Formula	Space group	Functional	Predicted band gap [eV]
Sr10Si7P12N4	C2/c	ML-DD-r2SCANH with spin-orbit coupling	2.19
rhombohedral InGe$_2$SbTe$_6$	R3	ML-hybrid DFT (HSE06)	0.88
Hf3Ni3PdAs4	Pm	ML-hybrid DFT (HSE06)	0.00
orthorhombic NH$_4$BePO$_4$	Pna2$_1$	ML-hybrid DFT (HSE06)	7.21
monoclinic ScNi$_2$Ba$_2$S$_5$	C2/m	ML-hybrid DFT (HSE06)	0.63
triclinic Mn$_2$BaS$_4$	P$\bar{1}$	ML-hybrid DFT (HSE06)	1.37
C4H2O3Cl2	Pbcn	ML-hybrid DFT (HSE06)	4.83
dipotassium rhodizonate (KC$_3$O$_3$)	-	ML-hybrid DFT (HSE06)	1.78